Surrogate-model predictions

surrogate r2SCAN+rVV10 predicts that Fd-3m Bi2Ir2O7(111) on R-3m PdCoO2(0001) has a work of separation of 3.3 J/m². surrogate r2SCAN+rVV10 predicts that P63/mmc Hf(0001) on Im-3m Na(100) has a work of separation of 1.2 J/m². surrogate r2SCAN+rVV10 predicts that the cubic InP(111)B/rhombohedral Sb2Te3(0001) interface has a work of separation of 0.4 J/m². surrogate r2SCAN+rVV10 gives Al(001) on MoB2(10−14) (rhombohedral MoB2 structure) (remark: this method has passed no lab check, and failed one on pairs that react) a work of separation of 2.9 J/m². surrogate r2SCAN+rVV10 gives the tetragonal SrGa4(112)/orthorhombic YCuS2(100) interface (remark: this method failed a lab check: work of separation) a work of separation of 0.7 J/m². surrogate r2SCAN+rVV10 predicts that R-3m Ba2NF(0001) on Pnma GeSe(100) has a work of separation of 0.4 J/m². surrogate r2SCAN+rVV10 predicts that the rock-salt TbAs(100)/cubic ZrN(100) interface has a work of separation of 1.3 J/m². surrogate r2SCAN+rVV10 gives the rutile RuO2(110)/trigonal CaMg2N2(0001) interface (remark: this method failed a lab check: work of separation) a work of separation of 1.5 J/m². surrogate r2SCAN+rVV10 gives Be(0001) on TiO2-ended BaTiO3(001) (cubic perovskite structure) (remark: this method failed a lab check: a work of adhesion's change between two substrates) a work of separation of 1.3 J/m². surrogate r2SCAN+rVV10 gives K(110) on Ni2B(112) (CuAl2 structure) (remark: this method has passed no lab check, and failed one on pairs that react) a work of separation of 1.4 J/m². surrogate r2SCAN+rVV10 predicts that the ε-Cu15Si4(100)/cubic Ca3BiN(100) interface (remark: this method failed a lab check: work of separation) has a work of separation of 1.7 J/m². surrogate r2SCAN+rVV10 gives the tetragonal CaHCl(001)/pyrite-type RuSe2(100) interface a work of separation of 0.3 J/m². surrogate r2SCAN+rVV10 gives the CrB-type TaB(001)/η′-Cu6Sn5(110) interface a work of separation of 3.2 J/m². surrogate r2SCAN+rVV10 gives the cubic C(100)/tetragonal BiOF(001) interface a work of separation of 0.5 J/m². surrogate r2SCAN+rVV10 gives Pnma Ru4Si3(010) on Cmc21 Bi2GeO5(100) (remark: this method failed a lab check: work of separation) a work of separation of 1.9 J/m². surrogate r2SCAN+rVV10 gives the cubic CoGa(110)/pyrite-type PdAs2(111) interface a work of separation of 2.2 J/m².